In place of calculations or measurements, all entries below give a machine-learned model's estimate of what the named method would yield. Some random noise has been added.

Q: What is the ML-estimated r2SCAN interfacial dopant segregation energy for N on the Si sublattice at the boundary between Si(110) and a film of Hf2Ga3 (relaxed from COD 1522706) (remark: an idealized interface)? A: about -3.7 eV.
In the case of a single Ru interstitial at the boundary between Si(001) and a film of Nb3Ge (A15) (remark: an idealized interface), the segregation energy per dopant atom from ML-estimated r2SCAN is -2.9 eV.
The short answer is that the ML-estimated HSE06 pairwise binding energy for the Sc-on-Si substitution and interstitial H in adjacent positions in the silicon lattice (remark: all defects neutral) is 2.6 eV.
The pairing energy (isolated neutral defects minus neutral pair, positive if bound) for a defect pair in ZrO2 (P21/c) with P occupying one Zr site next to an extra Ag atom between lattice sites, according to ML-estimated HSE06, is about 1.5 eV.
With the ML-estimated r2SCAN+rVV10 functional, the relaxed adhesion energy (work per area to split the interface, minimized over which surface keeps the impurity) for the TiN(001)/MgO(110) (rock salt structure) stack with 4.0 H atoms per square nanometre between the layers (remark: this method failed a lab check: a work of adhesion's change between two substrates) works out to 1.9 J/m2.
In this work, the segregation energy (negative when the best interface site is more stable than a site inside the semiconductor) for Zr at an interstitial site where amorphous Hf0.5Zr0.5O1.45N0.36 meets Si(001) (remark: an idealized interface; a learned potential made the glass) at the ML-estimated r2SCAN level is -4.2 eV.
Going by ML-estimated r2SCAN+rVV10, the relaxed separation energy per unit area for Au(001) on Nb2C(01-12) (anti-CdI2 structure) with an amount of Cl equivalent to 1.07 ML where the two meet (remark: this method has passed no lab check, and failed one on pairs that react) should be 0.5 J/m2.
Based on ML-estimated r2SCAN, the bulk-to-interface transfer energy (dopant energy at the best interface site minus that in the semiconductor) for interstitial Cl sitting between the BaSi film and the Ge(111) surface (remark: an idealized interface) is estimated at -5.11 eV.
The ML-estimated r2SCAN data give the interfacial segregation energy (energy at the preferred interface site, taking the semiconductor interior as zero) for the N_i defect at the interface of Cr3Ga (relaxed from COD 1524415) on Si(001) (remark: an idealized interface) as about -1.36 eV.
If ML-estimated HSE06 is used for a complex of Ba at a site normally held by Ge and a single Zn atom replacing Si at nearest-neighbour separation in SiGe (F-43m), the resulting binding energy (cost of moving the two defects far apart, all species neutral) is 1.7 eV.
Within ML-estimated r2SCAN+rVV10, the relaxed separation energy per unit area for Au(111) deposited over F at 12.8 atoms per nm² on OsO2(110) (rutile structure) (remark: this method has passed no lab check, and failed one on pairs that react) comes to 2.3 J/m2.
If you need the segregation energy per dopant atom for interstitial Pt located at the Ge(001)/CoSi2 boundary (remark: an idealized interface), ML-estimated r2SCAN gives -2.3 eV.
[ML-estimated HSE06] The association energy (energy released on pairing, with all species neutral) for Au at an interstitial site with the Mn_i defect as its nearest neighbour in zinc-blende InP is about 1.7 eV.
